the Ag(111)/1L WSi2N4 contact was studied in ML-r2SCAN+rVV10 with HSE06 band edges (remark: this method failed a lab check), where its n-type Schottky barrier height equals 0.7 eV.
amorphous Mg56Si27Ti17 oxide was studied in ML-DFT-r2SCAN (remark: a learned potential made the glass), where its energy of formation per atom equals -3.0 eV atom⁻¹.
Within ML-r2SCAN+U, BiFe3O6 in P213, cubic is found to have a hole eff. mass of 5 m_0.
Within ML-DFT-r2SCAN, Ta7Si in Pmmm, orthorhombic is found to have an E_f of -0.1 eV atom⁻¹.
The (331) surface of Ca7Mg in Fm-3m was studied in an ML model of the study of adsorption in HSE06+D4 (starting from r2SCAN+rVV10's structures), where its E_ads of CO (HSE06+D4) equals -1.9 eV.
Within ML-r2SCAN+rVV10, the (1 1 -1) surface of Pd2VTe6 in C2/m, monoclinic is found to have a work function Φ of 5.0 eV.
Hf3Mn2NbSe12 in C2/m, monoclinic was studied in ML-DFT-HSE06, where its predicted band-gap energy equals 0.0 eV.
amorphous Ge16Te55Sb29 was studied in ML-r2SCAN+rVV10 (remark: a learned potential made the glass), where its modulus of elasticity equals 22 GPa.
The (1 0 0) surface of MnSc2O4 in Fd-3m, cubic (from the bulk band edges) was studied in ML-r2SCAN+U, where its valence band maximum below the vacuum level equals 4.9 eV.
The (0001) surface of BaAl2S4 in R-3 (from the bulk band edges) was studied in ML-DFT-HSE06, where its valence band maximum below the vacuum level equals 5.8 eV.
The (1 0 0) surface of Fr2RaSrBi2 in P-4m2, tetragonal (from the bulk band edges) was studied in ML-DFT-r2SCAN, where its valence band maximum below the vacuum level equals 2.7 eV.
SrWO4 in P21/m, monoclinic was studied in ML-DFT-HSE06, where its predicted band-gap energy equals 5.0 eV.
Within ML-r2SCAN and r2SCAN+rVV10, Mg4Hf3S10 in I4/mmm, tetragonal is found to have an ε(0) of 28.
Within ML-DFT-r2SCAN, a-Al0.53Si0.43Ti0.04O1.198N0.358 (remark: a learned potential made the glass) is found to have an energy of formation per atom of -2.5 eV atom⁻¹.
The (1 1 -2) surface of Ca5Si2N6 in C2/c, monoclinic was studied in ML-DFT-r2SCAN, where its valence band maximum below the vacuum level equals 2.9 eV.
Within ML-G0W0 with spin-orbit coupling, SrAlTaO5 in C2/c, monoclinic is found to have a predicted band-gap energy of 6.2 eV.
Sr3RhAg in P21/c, monoclinic was studied in ML-DFT-r2SCAN, where its predicted band-gap energy equals 0.0 eV.
amorphous Hf51Si33Al16 oxide was studied in ML-r2SCAN+rVV10 (remark: a learned potential made the glass), where its modulus of elasticity equals 112 GPa.
Within ML-r2SCAN with HSE06 band edges, Co at the Bi position (Co_{Bi}) in HoBi2O4Cl in P4/mmm, tetragonal (under the most favorable growth conditions for the defect) (remark: further charges may be stable) is found to have an energy of defect formation with the Fermi level at the gap centre of 1.5 eV.
The (10-10) surface of Zr2TeI2 in P63/mmc, hexagonal was studied in ML-DFT-r2SCAN, where its work function Φ equals 3.8 eV.
ScTi3Ga2Rh2O in P4/nmm, tetragonal was studied in ML-DFT-r2SCAN, where its bulk modulus B equals 155 GPa.
Within ML-r2SCAN with hybrid band edges, an amorphous Al0.9Y0.1O1.5/1L WS2 stack (remark: a learned potential made the glass; this method failed a lab check) is found to have an electron tunneling barrier of 2.0 eV.
Within ML-DFT-r2SCAN, Cr3In3Fe3Si2Ge4 in I-4m2 is found to have a bulk modulus B of 97 GPa.
Within ML-r2SCAN+rVV10 with HSE06 band edges, Bi(0001) deposited on V2O5(001) (shcherbinaite type) is found to have an n-type Schottky barrier height of 0.5 eV.